ML estimates for real and hypothetical materials (not simulated directly)

Compound, Space group, Case, Method, kL (no isotope scattering) [W/(m K)]
FeMg2SbO6, R3, for T = 300 K, ML-r2SCAN+U, 12.0
HfPb2GeO6, R3m, for T = 300 K, ML-r2SCAN, 1.64